According to ML-r²SCAN+rVV10 with HSE06 band edges, the iron diarsenide (101) [Pnnm]/bismuth oxyfluoride (001) [P4/nmm] interface has a valence band lineup (FeAs₂ measured from BiOF) of 3.0 eV. At the ML-r²SCAN+rVV10 with HSE06 band edges level, P63/mmc BN(0001) on F-43m GaAs(100) shows a valence band lineup (BN measured from GaAs) of -2.5 eV. According to ML-r²SCAN+rVV10 with HSE06 band edges, Fm-3m Rb2Se(111) on P3221 SiO2(10-10) has a valence band lineup (Rb₂Se measured from SiO₂) of 4.7 eV. At the ML-r²SCAN+rVV10 with HSE06 band edges level, the gadolinium oxide (110) [Ia3̄]/tantalum(V) nitride (001) [Cmcm] interface (remark: 4f levels left out) shows a valence band lineup (Gd₂O₃ measured from Ta₃N₅) of -1.9 eV. At the ML-r²SCAN+rVV10 with HSE06 band edges level, the SiC₂N₄(100) [Pn3̄m]/potassium zinc fluoride (100) [Pm3̄m] interface shows a valence band lineup (SiC₂N₄ measured from KZnF₃) of 1.2 eV. At the ML-r²SCAN+rVV10 with HSE06 band edges level, the barium selenide (100) [Fm3̄m]/Sr₃As₄(110) [Fdd2] interface shows a valence band lineup (BaSe measured from Sr₃As₄) of -1.1 eV. At the ML-r²SCAN+rVV10 with HSE06 band edges level, the osmium diphosphide (101) [Pnnm]/hafnium disulfide (0001) [P3̄m1] interface shows a valence band lineup (OsP₂ measured from HfS₂) of 1.0 eV. At the ML-r²SCAN+rVV10 with HSE06 band edges level, P4/nmm PrOI(001) on F-43m SiC(100) (remark: 4f levels left out) shows a valence band lineup (PrOI measured from SiC) of -1.0 eV. According to ML-r²SCAN+rVV10 with HSE06 band edges, the SnSb₂Te₄(0001) [R3̄m]/germanium monosulfide (001) [Pnma] interface has a valence band lineup (SnSb₂Te₄ measured from GeS) of 0.3 eV. At the ML-r²SCAN+rVV10 with HSE06 band edges level, P-3m1 Mg3Sb2(0001) on R-3 MgTiO3(0001) shows a valence band lineup (Mg₃Sb₂ measured from MgTiO₃) of 4.8 eV. According to ML-r²SCAN+rVV10 with HSE06 band edges, the Sr₃Ti₂O₇(001) [I4/mmm]/SmSF(001) [P4/nmm] interface (remark: 4f levels left out) has a valence band lineup (Sr₃Ti₂O₇ measured from SmSF) of 1.1 eV. According to ML-r²SCAN+rVV10 with HSE06 band edges, Fm-3m CaO(100) on I4/mmm Sr2TiO4(001) has a valence band lineup (CaO measured from Sr₂TiO₄) of -0.1 eV. According to ML-r²SCAN+rVV10 with HSE06 band edges, the Sr₃P₂O₈(0001) [R3̄m]/ruthenium monosilicide (100) [P2₁3] interface has a valence band lineup (Sr₃P₂O₈ measured from RuSi) of -3.3 eV. At the ML-r²SCAN+rVV10 with HSE06 band edges level, the silica(101) [I4̄2d]/CuBS₂(103) [I4̄2d] interface shows a valence band lineup (SiO₂ measured from CuBS₂) of -3.5 eV. At the ML-r²SCAN+rVV10 with HSE06 band edges level, Pnma GeS(100) on Pmc21 ScAlN2(010) [wurtzite (10-10)], fit 2 shows a valence band lineup (GeS measured from ScAlN₂) of 1.4 eV. According to ML-r²SCAN+rVV10 with HSE06 band edges, the barium peroxide (001) [I4/mmm]/barium titanate (112̄0) [R3m] interface has a valence band lineup (BaO₂ measured from BaTiO₃) of 1.0 eV. At the ML-r²SCAN+rVV10 with HSE06 band edges level, Fm-3m BaS(100) on I-42d CdSnP2(100) shows a valence band lineup (BaS measured from CdSnP₂) of -1.1 eV. At the ML-r²SCAN+rVV10 with HSE06 band edges level, the cadmium sulfide (101̄0) [P6₃mc]/cadmium tin phosphide (100) [I4̄2d] interface shows a valence band lineup (CdS measured from CdSnP₂) of -0.9 eV. At the ML-r²SCAN+rVV10 with HSE06 band edges level, the aluminum arsenide (110) [F4̄3m]/cadmium bromide (0001) [P6₃mc] [4H polytype] interface shows a valence band lineup (AlAs measured from CdBr₂) of 2.2 eV. According to ML-r²SCAN+rVV10 with HSE06 band edges, the SrN₂O₆(111) [Pa3̄]/BiAlO₃(112̄0) [R3c] interface has a valence band lineup (SrN₂O₆ measured from BiAlO₃) of -2.0 eV. At the ML-r²SCAN+rVV10 with HSE06 band edges level, the lithium oxide (111) [Fm3̄m]/barium stannate (110) [Pm3̄m] interface, lattice match 2 shows a valence band lineup (Li₂O measured from BaSnO₃) of 1.8 eV. At the ML-r²SCAN+rVV10 with HSE06 band edges level, the copper gallium diselenide (110) [I4̄2d]/CsAgO(100) [I4/m] interface, lattice match 2 shows a valence band lineup (CuGaSe₂ measured from CsAgO) of 0.0 eV. At the ML-r²SCAN+rVV10 with HSE06 band edges level, the KDyS₂(0001) [R3̄m]/chromium nitride (100) [Fm3̄m] interface (remark: 4f levels left out) shows a valence band lineup (KDyS₂ measured from CrN) of 1.0 eV. According to ML-r²SCAN+rVV10 with HSE06 band edges, P2/c ScNbO4(110) on Pnma YAlO3(100) has a valence band lineup (ScNbO₄ measured from YAlO₃) of 0.1 eV. According to ML-r²SCAN+rVV10 with HSE06 band edges, the cesium tellurium bromide (100) [Fm3̄m]/Ca₄Sb₂O(001) [I4/mmm] interface has a valence band lineup (Cs₂TeBr₆ measured from Ca₄Sb₂O) of -2.2 eV. At the ML-r²SCAN+rVV10 with HSE06 band edges level, the Ba₅Ta₄O₁₅(0001) [P3̄m1]/CuRhO₂(011̄2) [R3̄m] interface shows a valence band lineup (Ba₅Ta₄O₁₅ measured from CuRhO₂) of -2.2 eV. At the ML-r²SCAN+rVV10 with HSE06 band edges level, the lanthanum indate (001) [Pnma]/ErAuSn(100) [F4̄3m] interface (remark: 4f levels left out) shows a valence band lineup (LaInO₃ measured from ErAuSn) of -3.4 eV. At the ML-r²SCAN+rVV10 with HSE06 band edges level, the titanium dioxide (101) [I4₁/amd]/scandium fluoride (110) [Pm3̄m] interface shows a valence band lineup (TiO₂ measured from ScF₃) of 2.5 eV. At the ML-r²SCAN+rVV10 with HSE06 band edges level, the RbHoO₂(101̄4) [R3̄m]/germanium(111) [Fd3̄m] interface, lattice match 2 (remark: 4f levels left out) shows a valence band lineup (RbHoO₂ measured from Ge) of -3.0 eV. According to ML-r²SCAN+rVV10 with HSE06 band edges, the rubidium hydride (110) [Fm3̄m]/zinc tin phosphide (110) [I4̄2d] interface, lattice match 2 has a valence band lineup (RbH measured from ZnSnP₂) of -1.7 eV. At the ML-r²SCAN+rVV10 with HSE06 band edges level, the CaMgC₂O₆(213̄4) [R3̄]/vanadium pentoxide (001) [P2₁/m] interface shows a valence band lineup (CaMgC₂O₆ measured from V₂O₅) of 1.4 eV. At the ML-r²SCAN+rVV10 with HSE06 band edges level, the cesium tellurium chloride (100) [Fm3̄m]/zirconia(100) [P4₂/nmc] interface shows a valence band lineup (Cs₂TeCl₆ measured from ZrO₂) of 0.4 eV.